Machine-learning estimates, not calculations

| compound | theory | W$_{sep}$ [J/m^2] |
|---|---|---|
| monoclinic Nb$_2$O$_5$(100)/hexagonal BaAgSb(0001) interface | ML-predicted r2SCAN+rVV10 | 0.8 |
| trigonal Ta$_2$C(10$\bar{1}$0)/AlB2-type YSi$_2$(11$\bar{2}$0) interface | ML-predicted r2SCAN+rVV10 | 3.7 |
| orthorhombic Na$_2$PtO$_2$(011)/rhombohedral RhF$_3$(01$\bar{1}$2) interface | ML-predicted r2SCAN+rVV10 | 1.4 |
| hexagonal Pt$_2$Ge(10$\bar{1}$0)/bcc Mo(100) interface | ML-predicted r2SCAN+rVV10 | 4.8 |